Rough figures, taken from calculations and perturbed at random

Crystal, Space group, System, Theory, Remark, Charge-conserving binding energy for Al_Hf(0) + Mg_Hf(+1) → Al_Hf–Mg_Hf(+1) [eV]
HfZrO4, Pc, "Al_Hf-Mg_Hf complex, an ordered alloy", approximate HSE06, the host may rearrange around Al_Hf–Mg_Hf(+1); a lower state of Al_Hf–Mg_Hf(+1) may be missing; the host may rearrange around Mg_Hf(+1); a lower state of Mg_Hf(+1) may be missing, 1.32